{"compound": "Zn3La4O9", "space_group": "Cc", "method": "ML-r2SCAN", "remark": "without LO-TO splitting", "highest optical phonon frequency at Γ [cm⁻¹]": 630}
{"compound": "amorphous SiO2/HfO2 interface modified by an oxide layer of 75 at.% Y and 25 at.% U on a cation basis", "method": "ML-r2SCAN", "remark": "a learned potential made the glass; this method failed a lab check; the HfO2 is largely crystalline", "ΔV_th [V]": -0.282}
{"compound": "a-La-H (15 at.% H, balance La, ρ = 2.229 g/cm³)", "method": "ML-r2SCAN", "remark": "a learned potential made the glass", "static dielectric constant": 17.1}
{"compound": "film of Tl(0001) on tetragonal zirconia-type HfO2(001)", "method": "ML-r²SCAN+rVV10", "remark": "this method failed a lab check", "work of separation [J/m2]": 0.43}
{"compound": "Y2AlGe3", "space_group": "Pnma", "system": "(013) surface", "method": "an ML model of the study of adsorption in HSE06+D4 (starting from r²SCAN's structures)", "E_ads(H) from HSE06+D4 [eV]": -0.47}
{"compound": "monoclinic Br8 Cd1 Ga2", "space_group": "C2/m", "method": "ML-r²SCAN+rVV10", "conduction-band effective mass [m_e]": 0.44}
{"compound": "BaHgO2", "space_group": "Pnma", "system": "(101) surface", "method": "ML-r²SCAN+rVV10", "ionization potential [eV]": 4.25}
{"compound": "monoclinic Ge2 O3 Sc6 Se8", "space_group": "Cm", "method": "ML-r²SCAN+rVV10", "conduction-band effective mass [m_e]": 0.62}